Estimates, from a fitted model

Columns: ML-estimated C_44 [gigapascals]; ML-estimated melting temperature T_m [kelvin]; ML-estimated formation enthalpy per atom [eV/at.]
Ag2Mg 38 1054 -0.15
Nd0.73Y0.27 18 1258 -0.05
Ni4Os 150 1640 0.03
Al0.8Co6.32W0.8536Se0.0264 160 1537 -0.10
K2BTeBr6Cl3 5.3 475 -1.06
OMnV 80 1894 -1.53
ZnB3Ni3Ge3 75 1158 -0.19
YbSn0.9Ga0.1 28 1297 -0.74